Machine-learning estimates, not calculations

Q: What does surrogate r2SCAN+rVV10 give for ZnSnAs₂(110) [I-42d] with a Mg(0001) [P6₃/mmc] overlayer (remark: this method failed a lab check: work of separation)?
A: The interfacial work of separation is 1.12 J/m^2.

Q: What does surrogate r2SCAN+rVV10 give for Cd(0001) on top of Y-terminated aluminium diboride-type YB₂(0001) (remark: this method has passed no lab check, and failed one on pairs that react)?
A: The interfacial work of separation is 1.74 J/m^2.

Task: estimate the surrogate r2SCAN+rVV10 result for RuAl(110) on top of rock salt-type LiCl(110) (remark: this method failed a lab check: a work of adhesion's change between two substrates).
Answer: interfacial work of separation 0.62 J/m^2

Q: What does surrogate r2SCAN+rVV10 give for CoO(100) [Fm-3m] with a Ti(10-10) [P6₃/mmc] overlayer (remark: this method failed a lab check: work of separation)?
A: The interfacial work of separation is 2.77 J/m^2.

Q: What does surrogate r2SCAN+rVV10 give for I4/mmm TiAl3(112) on R-3c NdAlO3(10-14) (remark: this method failed a lab check: work of separation)?
A: The interfacial work of separation is 1.49 J/m^2.

Task: estimate the surrogate r2SCAN+rVV10 result for CaZrO₃(010) [Pnma] with a ZnAl₂O₄(100) [Fd-3m] overlayer.
Answer: interfacial work of separation 2.61 J/m^2

Task: estimate the surrogate r2SCAN+rVV10 result for Pnma NiSi(111) on P-6m2 NbN(10-10).
Answer: interfacial work of separation 2.49 J/m^2

Task: estimate the surrogate r2SCAN+rVV10 result for Pm-3m TmAu(111) on P4/nmm HfSiS(001).
Answer: interfacial work of separation 1.45 J/m^2

Task: estimate the surrogate r2SCAN+rVV10 result for Ca₄As₂O(101) [I4/mmm] with a RuAl₂(001) [Fddd] overlayer.
Answer: interfacial work of separation 1.39 J/m^2

Task: estimate the surrogate r2SCAN+rVV10 result for Pt₂Ge₃(100) [Pnma] with a WN(10-10) [P-6m2] overlayer.
Answer: interfacial work of separation 1.62 J/m^2

Task: estimate the surrogate r2SCAN+rVV10 result for Pnma TcP3(100) on Fm-3m YN(100).
Answer: interfacial work of separation 1.03 J/m^2

Q: What does surrogate r2SCAN+rVV10 give for Pb(100) [Fm-3m] with a Nb₂GaC(0001) [P6₃/mmc] overlayer?
A: The interfacial work of separation is 2.52 J/m^2.